Calculated results with some random noise added

{"compound": "HfO2", "space_group": "Pca21", "system": "substitutional F on the O sublattice next to La replacing a Hf atom", "method": "approximate HSE06", "binding energy (positive if they attract) (between neutral defects) [eV]": 5.16}
{"compound": "HfZrO4", "space_group": "Pc", "system": "Al on Hf's site next to Y on Zr's site, an ordered alloy", "method": "approximate HSE06", "remark": "the host may rearrange around Al_Hf–Y_Zr(0)", "transition level for 0/-2 relative to the VBM [eV]": 1.78}